Within ML-r2SCAN, Al6 Ca2 Hf4 Ir1 (R-3m, no. 166) is found to have a C13 of 53 GPa.
B2 Ru3 Sm1 (P6/mmm, no. 191) was studied in ML-r2SCAN, where its C13 equals 155 GPa.
Within ML-r2SCAN+U+rVV10, Cs3 Mn1 O4 (P2_1/c, no. 14) is found to have a C13 of 21 GPa.
Within ML-r2SCAN, Al1 Cu1 Rh2 (I4/mmm, no. 139) is found to have a C13 of 184 GPa.
CrNi3Al (C2/c) was studied in ML-r2SCAN, where its C13 equals 95 GPa.
Al3 Ga48 Mg1 Pt9 Sc3 (P6/m, no. 175) was studied in ML-r2SCAN, where its C13 equals 67 GPa.
Within ML-r2SCAN, S4 Sn1 Te1 (P-3m1, no. 164) is found to have a C13 of 11 GPa.
Within ML-r2SCAN, Nb5 Sc2 Zn1 (I4/mmm, no. 139) is found to have a C13 of 95 GPa.
Within ML-r2SCAN, LaSc3N4 (P2/c) is found to have a C13 of 102 GPa.
Within ML-r2SCAN+rVV10, C28H26Cu2B6S4 (P-1) is found to have a C13 of 10 GPa.
Ba2 Bi6 Ru1 (P-3m1, no. 164) was studied in ML-r2SCAN+rVV10, where its C13 equals 36 GPa.
Within ML-r2SCAN, O5 P1 Ta1 (Pna2_1, no. 33) is found to have a C13 of 93 GPa.